ML-r2SCAN meta-GGA predicts that a neutral Pd vacancy in CaPd6Si4 (P-6m2) (Pd-rich) has an energy of formation of 1.80 eV.
ML-HSE06 hybrid DFT predicts that Co2NiIr3 intermetallic (#189) has a predicted energy band gap of 0.00 eV.
ML-r²SCAN with HSE06 band edges predicts that an iron-on-magnesium substitution in 1:2 ordered perovskite Ba3MgTa2O9 (defect formation energy minimized over growth conditions) (remark: further charges may be stable) has an energy of defect formation with the Fermi level at the gap centre of -0.53 eV.
ML-r2SCAN meta-GGA gives the (112) facet of chromium palladium arsenide CrPdAs (#62) a WF of 4.61 eV.
ML-r2SCAN meta-GGA gives PdSi on AlN(0001) an interfacial energy γ of 1.74 J m-2.
ML-r2SCAN meta-GGA gives the nickel cobalt telluride Ni2CoTe3 (#164) a shear modulus of elasticity of 33.8 GPa.
ML-r2SCAN meta-GGA gives ordered Ge0.5Si0.5As (#8) (remark: without LO-TO splitting) a highest-frequency Γ mode without LO–TO splitting of 488 1/cm.
ML-r2SCAN meta-GGA predicts that a Mn3Tc electrode on a-ZrO2 (remark: a learned potential made the glass) has an unrelaxed work of adhesion of 2.81 J m-2.